Wherever a method is named below, the value is a machine-learned estimate of what it would give, not a calculation or measurement. Some random noise has been added.

Note on an interstitial Zr atom sitting between the Cu film and the Si(111) surface (remark: an idealized interface): bulk-to-interface segregation energy with ML-estimated r2SCAN is -0.9 eV.
The predicted pair stabilization energy (energy saved by combining two neutral defects into a neutral complex) for a defect pair in wurtzite BeO with Ga at a site normally held by Be next to the H interstitial, using ML-estimated HSE06, is 1.1 eV.
Turning to the Pt(111)/TiSi-ended Mn5Si3-type Ti5Si3(0001) junction incorporating Mg impurities at 1.0e15 cm⁻² (remark: not checked against measurements), the ML-estimated r2SCAN work of separation (relaxed, with the impurity staying on whichever surface gives the lower energy) amounts to about 2.3 J/m2.
[ML-estimated r2SCAN+rVV10] The separation energy per unit area (after relaxation, impurity kept on the side that minimizes the energy) for Ni(111)/Ta-ended TaN(0001) (ε-TaN structure) with S at 1/3 monolayer coverage between film and substrate (remark: this method has passed no lab check, and failed one on pairs that react) is 2.5 J/m².
Evaluating the neutral-pair binding energy for the nearest-neighbour configuration of a vacancy on the S sublattice and the Br_S substitutional defect in monolayer WS2 with ML-estimated HSE06 gives 1.3 eV.
ML-estimated r2SCAN predicts the best-site segregation energy for the amorphous Hf0.7Al0.3O1.59N0.18/SiGe(001) interface with the Au interstitial (remark: an idealized interface; a learned potential made the glass) to be about -0.92 eV.
Estimated neutral complex binding energy for the nearest-neighbour pair of F substituting for O and Pt at an interstitial site in In2O3 (ML-estimated HSE06): 0.30 eV.
